Machine-learning estimates, not calculations

ZnO (P63mc), Mo migration by the interstitial mechanism, wurtzite, charge +4 / ML-r²SCAN / migration barrier 1.32 eV
bixbyite In₂O₃, lutetium–vacancy pair moving on the indium sublattice, q=-3 / surrogate HSE06 / migration barrier 2.52 eV
rutile SnO₂, iodine hopping between interstitial positions, q=-1 / ML-estimated r²SCAN / migration barrier 0.62 eV
Sc2O3 (Ia-3), Sb migration by the interstitial mechanism, bixbyite, charge +3 / ML-HSE06 / migration barrier 1.78 eV